Calculated results with some random noise added

baddeleyite-type HfO2, single Ba atom replacing Hf next to Ta substituting for Hf
functional: approximate HSE06
remark: the host may rearrange around Ba_Hf–Ta_Hf(+1)
transition level above valence band (+1/-1): 2.01 eV

wurtzite AlN in P63mc, vacancy left by a missing Al atom with the Ge-on-Al substitution as its nearest neighbour
functional: approximate HSE06
(-1/-2) level measured from the valence band maximum: 2.28 eV